Learned estimates of DFT results (not first-principles results):

At the ML-r2SCAN level, Sr8Pt2As [P-1] shows a crystallographic density Dx of 4.24 g cm⁻³.

At the ML-r2SCAN+rVV10 level, Ca3Ga [Pm-3m] shows a crystallographic density Dx of 2.50 g cm⁻³.